These calculated values have been blurred a little, so none is exact.

For diffusion of the $\mathrm{Zr_{Al}}$-$\mathrm{V_{Al}}$ complex in zinc-blende aluminium arsenide (2- charge state), the approximate hybrid DFT (HSE06) migration barrier (in all three dimensions) is 1.9 eV.
The approximate DFT (r2SCAN) number for the migration barrier (in all three dimensions) of diffusion of the $\mathrm{Se_{Si}}$-$\mathrm{V_{Si}}$ complex in 3C-carborundum (1+ charge state, unpaired electrons: 1) is about 6.20 eV.
Going by approximate hybrid DFT (HSE06), the migration barrier (along [0 0 1]) for Br hopping between interstitial positions in zircon-type hafnium orthosilicate (1+ charge state) should be about 0.2 eV.
Applied to diffusion of the $\mathrm{Zn_{W}}$-$\mathrm{V_{W}}$ complex in bcc wolfram, approximate DFT (r2SCAN) gives the migration barrier (in all three dimensions) as 2.05 eV.
The approximate hybrid DFT (HSE06) prediction for the migration barrier (in all three dimensions) of K migration by the interstitial mechanism in Si (Fd-3m, diamond-cubic, charge +1) is about 1.75 eV.
With the approximate DFT (r2SCAN) functional, the migration barrier (within the (0 0 1) plane) for diffusion of the $\mathrm{N_{S}}$-$\mathrm{V_{S}}$ complex in bulk 2H-tungsten disulphide (1- charge state) works out to 3.36 eV.
Modelling Cu hopping between interstitial positions in bulk 2H-molybdenum(IV) sulfide (1+ charge state) with approximate hybrid DFT (HSE06), one finds that the migration barrier (within the (0 0 1) plane) is 0.55 eV.
[approximate DFT (r2SCAN)] The migration barrier (in all three dimensions) for Ti migration by the vacancy mechanism in Nb (Im-3m, bcc, on Nb's site, paired with a vacancy of Nb) is about 0.8 eV.
Going by approximate hybrid DFT (HSE06), the migration barrier (in all three dimensions) for Hf hopping between interstitial positions in zinc-blende boron nitride (2+ charge state) should be about 3.60 eV.
When Ta migration by the interstitial mechanism in HfSiO4 (I41/amd, zircon-type, charge +2, unpaired electrons: 1) is treated with approximate hybrid DFT (HSE06), the migration barrier (along [0 0 1]) is about 0.4 eV.
If approximate hybrid DFT (HSE06) is used for diffusion of the $\mathrm{As_{N}}$-$\mathrm{V_{N}}$ complex in wurtzite aluminium nitride (1+ charge state), the resulting migration barrier (within the (0 0 1) plane) is 4.96 eV.
As for Ge hopping between interstitial positions in tetragonal stannous oxide (neutral charge state), the migration barrier (within the (0 0 1) plane) with approximate DFT (r2SCAN) comes out at about 0.5 eV.
For Si hopping between interstitial positions in bulk 2H-tungsten disulphide (2+ charge state) (remark: r2SCAN's barrier changed by -0.11 eV from the smaller supercell to the larger, so it may not be converged in the cell's size), approximate hybrid DFT (HSE06) gives the migration barrier (within the (0 0 1) plane) as about 1.29 eV.
Estimated migration barrier (along [0 1 0]) for Na migration by the interstitial mechanism in InGaZnO4 (P2/m, ordered crystalline, charge +1) (approximate DFT (r2SCAN)): 0.90 eV.
The migration barrier (along [0 0 1]) obtained with approximate DFT (r2SCAN) for Ni hopping between interstitial positions in polar orthorhombic hafnium dioxide (neutral charge state) is about 1.2 eV.
